Calculated results with some random noise added

{"compound": "HfO2", "space_group": "Pca21", "system": "Sr_Hf-Ta_Hf pair", "method": "approximate HSE06", "remark": "the host may rearrange around Sr_Hf–Ta_Hf(+2); the host may rearrange around Sr_Hf(+1)", "binding energy (positive if they attract) (Sr_Hf(+1) + Ta_Hf(+1) → Sr_Hf–Ta_Hf(+2)) [eV]": -0.12}
{"compound": "diamond cubic Si", "system": "B on Si's site next to interstitial Co", "method": "approximate HSE06", "energy gain upon B_Si(-1) + Co_i(+1) → B_Si–Co_i(0) [eV]": 0.37}
{"compound": "4H-SiC", "system": "P in place of one Si atom next to an extra, interstitial H atom", "method": "approximate HSE06", "charge-conserving binding energy for P_Si(+1) + H_i(+1) → P_Si–H_i(+2) [eV]": -0.54}
{"compound": "low quartz (SiO2)", "system": "single C atom replacing Si as a nearest neighbour of substitutional B on the Si site", "method": "approximate HSE06", "binding energy associated with B_Si(-1) + C_Si(0) → B_Si–C_Si(-1) [eV]": 0.26}